ML-r²SCAN+rVV10 gives melt-quenched amorphous Ag–Se (12 at.% Ag and 88 at.% Se) (remark: a learned potential made the glass) a modulus of elasticity of 18 GPa.
ML-r²SCAN+rVV10 predicts that tetragonal Ga$_2$AsP(100) [zincblende (110)] covered by orthorhombic YAlO$_3$(100) (remark: this method failed a lab check) has a work of separation of 1.3 J/m2.
ML-r²SCAN with HSE06 band edges predicts that the F$_{\mathrm{S}}$ defect in Li$_3$BS$_3$ (Pnma) (remark: further charges may be stable) has a charge-state transition level (0/+1) referenced to the VBM of 2.8 eV.
ML-HSE06 gives SnAg$_2$Pd$_9$ (P4/mmm) an estimated band-gap energy of 0.0 eV.
ML-r²SCAN+rVV10 predicts that W$_2$Sn$_5$Ba$_6$Se$_6$O$_{12}$ (P$\bar{1}$) has a m$_h$ of 1.9 m₀.
ML-r²SCAN with HSE06's shift predicts that amorphous La24S76 (remark: a learned potential made the glass; this method failed a lab check) has an estimated optical gap E$_{opt}$ from Tauc extrapolation of 2.6 eV.
ML-r2SCAN predicts that Sn$_2$Pt$_9$Mg (101) (P4/mmm) has a work function φ of 4.7 eV.
ML-r²SCAN+rVV10 predicts that cubic PbS(100) covered by orthorhombic ScAlN$_2$(100) [wurtzite (11-20)] (remark: this method failed a lab check) has a work of separation of 1.1 J/m2.
ML-r2SCAN predicts that ScHgFrTe$_3$ (Cmcm) has a compression modulus of 21 GPa.
ML-r²SCAN with HSE06 band edges gives a PtGa$_2$/AlN(000$\bar{1}$) Schottky contact (remark: this method failed a lab check) an electron injection barrier of 2.9 eV.
ML-r2SCAN gives In$_3$Al$_7$ScY$_7$ (Fm$\bar{3}$m) an estimated band-gap energy of 0.0 eV.
ML-r2SCAN gives PdCu$_2$F$_6$ (100) (C2/c) a surface energy per unit area of 0.3 J/m2.
ML-r2SCAN gives the Ni host with Ti solute at T = 800 K a free energy of grain boundary segregation of -0.4 eV.
ML-r²SCAN+U+rVV10 gives MnNaH$_4$As$_4$O$_{14}$ (P$\bar{1}$) an estimated band-gap energy of 1.7 eV.
ML-r²SCAN+rVV10 with HSE06 band edges gives the tetragonal Ta$_5$Ge$_3$(110)/orthorhombic Ca$_3$GeO(001) interface (remark: this method failed a lab check) an electron injection barrier of 0.7 eV.
ML-r2SCAN predicts that AgMgAs (101) (Pnma) has a surface energy per unit area of 0.6 J/m2.
ML-r²SCAN+rVV10 predicts that K7Fe4Se8 (Cc) has a G-modulus of 10 GPa.
ML-r2SCAN gives crystalline ZrC on amorphous HfSiO4 with 7 O/nm² between them (remark: a learned potential made the glass; this method failed a lab check) a WF_eff of 4.0 eV.
ML-r²SCAN+rVV10 with HSE06 band edges predicts that the rhombohedral Bi(0001)/cubic RbCl(100) interface (remark: this method failed a lab check) has an electron injection barrier of 3.1 eV.
ML-r²SCAN with HSE06's shift gives melt-quenched amorphous NbTaTeTiO$_x$ (Nb:Ta:Te:Ti = 29:28:22:21) (remark: a learned potential made the glass; this method failed a lab check) an estimated optical gap E$_{opt}$ from Tauc extrapolation of 4.0 eV.
ML-r²SCAN+rVV10 predicts that amorphous Zr70Fe30 oxynitride with 6% N (remark: a learned potential made the glass) has a mass per unit volume of 5.5 g/cm3.
ML-r²SCAN+U predicts that SnNi$_3$MnO$_6$ (P1) has a formation energy of -1.5 eV/atom.
ML-r²SCAN+U gives VBiZrO$_6$ (P4$_2$nm) (at 300 K) a κ$_L$ (isotopically pure) of 1.8 W m⁻¹ K⁻¹.
ML-r²SCAN+rVV10 predicts that Al$_3$CdLiAs$_4$ (P$\bar{4}$3m) has a m$_e$* of 0.3 m₀.